Sr2CdGa6Au (space group Imm2); ML-r²SCAN; plasma energy 4.51 eV
La2GeTe4 (space group P4/mmm); ML-r²SCAN+rVV10; plasma energy 3.18 eV
Ba13Mg4Ag9Sn8 (space group P-4m2); ML-r²SCAN; plasma energy 1.53 eV
Ti2Nb3Ge2 (space group C2/m); ML-r²SCAN; plasma energy 2.84 eV
ScHfNiSi (space group F-43m); ML-r²SCAN; plasma energy 3.68 eV
TiNb6Si5 (space group Cmmm); ML-r²SCAN; plasma energy 3.05 eV
V9W3Au6C8 (space group P31m); ML-r²SCAN; plasma energy 3.16 eV
Sc6Ni16C7 (space group Fm-3m); ML-r²SCAN; plasma energy 1.90 eV
V6C2N (space group P-31m); ML-r²SCAN; plasma energy 3.33 eV
Mg3NiGa3Ge2 (space group P-62m); ML-r²SCAN; plasma energy 4.63 eV
LiPdTe (space group P-6m2); ML-r²SCAN+rVV10; plasma energy 5.23 eV
TiMnSb (space group P-62m); ML-r²SCAN; plasma energy 1.96 eV
SrMgNi2 (space group Pmma); ML-r²SCAN; plasma energy 3.53 eV
La2PdAgIn2O2 (space group P-4m2); ML-r²SCAN; plasma energy 3.88 eV
Ca15Zn2In3Ni6Pt9 (space group P-3); ML-r²SCAN; ħω_p (r²SCAN) 2.32 eV
ScTi3Sb2 (space group I4mm); ML-r²SCAN; plasma energy 2.34 eV
Ca2ZnCu3 (space group P4/m); ML-r²SCAN; plasma energy 4.90 eV
Sn2PtSi4 (space group R-3m); ML-r²SCAN; plasma energy 4.65 eV
Y2Au3InGa4 (space group P-4m2); ML-r²SCAN; plasma energy 4.97 eV
Th14In2Ni2C5N5 (space group Fm-3m); ML-r²SCAN; plasma energy 2.50 eV
Sr2Pt3P4 (space group Pmm2); ML-r²SCAN; plasma energy 3.47 eV
Ba3AuZn3 (space group C2/m); ML-r²SCAN; plasma energy 2.40 eV
ScAgAu (space group I4mm); ML-r²SCAN; plasma energy 4.38 eV
Pr2Cu2Cd (space group P3); ML-r²SCAN, from the Fermi surface; average plasma frequency ωp 2.66 eV